Task: estimate the ML-r2SCAN with HSE06 band edges result for interstitial H in KCdF3 in Pm-3m (remark: further charges may be stable).
Answer: trap depth Ec − Et (+/0) 0.7 eV

Q: What does ML-r²SCAN give for orthorhombic Fe3Pt2Ge3 in Cmcm, No. 63?
A: The Im ε_inter at ħω = 5 eV is 10.

Q: What does ML-r2SCAN+rVV10 give for a-Nb0.54Ti0.23Al0.15Si0.08O2.2 (remark: a learned potential made the glass)?
A: The mean bond distance is 1.91 angstrom.

Task: estimate the ML-r2SCAN+U result for Sr2CrO4 in Immm.
Answer: valence-band separation Ev1 − Ev2 within the VBM spin channel 0.08 eV

Task: estimate the ML-r²SCAN result for cubic LaCoRu2 in Fm-3m, No. 225 (remark: probably metallic, and in good metals electrons carry most of the heat).
Answer: minimum phonon thermal conductivity 0.66 W/(m K)

Task: estimate the ML-r2SCAN+rVV10 result for a-Si0.58Al0.26P0.16O1.95 (remark: a learned potential made the glass).
Answer: ⟨CN_cation⟩ 4.0

Q: What does ML-r²SCAN give for orthorhombic V3CrRu4 in Pmmm, No. 47?
A: The N(EF) is 0.9 per eV per atom.

Q: What does ML-r²SCAN give for Cu2GaSe2S in Cc?
A: The mean atomic volume is 20 Å³ per atom.